We take the ML-estimated unit-cell parameter a of CuTaCeS (P4/nmm, #129) to be 5.06 Å.
In what follows, the ML-estimated lattice constant of FeLiBa$_{2}$Si$_{2}$ [P4/nmm, #129] is taken as 0.5740 nm.
Au$_{2}$PtSn (Fm$\bar{3}$m, #225) (RT): ML-estimated lattice parameter a = 0.6029 nm
Reminder to self: ML-estimated lattice constant of PrCdGa2Pt [P-3m1] = 4.35 Å.
For RhSnIr (space group F-43m): ML-estimated a-axis length ≈ 4.81 ångströms